ML-r2SCAN predicts that PtSn4 on top of c-BN(001) has an interfacial energy γ of 4.66 J/m².
ML-r2SCAN predicts that Ta2Se on InGaP2(001) has an interfacial energy γ of 0.12 J/m².
ML-r2SCAN gives ScRh on top of 6H-SiC(000-1) an interfacial energy γ of 1.70 J/m².
ML-r2SCAN predicts that LaZn5 on top of ZnO(0001) has an interfacial energy γ of -1.10 J/m².